Estimates, from a fitted model

ML-estimated thermal conductivity [W/mK]:
Ge0.1205Si0.0105Sn0.797Mn0.072Te 0.92
Ca4BiB3O10 1.72
Zn3Cd6Sn3Sb6P4 1.61
Na2Hg3Se4 0.481
TiFeAs 5.8
ErFe4As12 2.85
CoAg3As6P3 1.72
Mg2Sn0.47Si0.53 4.10